Within ML-r2SCAN meta-GGA, LaTeS [P4/nmm] is found to have an E_form of -1.90 eV atom⁻¹.
ordered Ca0.5Sr0.5Te [P4/mmm] was studied in ML-r2SCAN meta-GGA, where its E_form equals -1.97 eV atom⁻¹.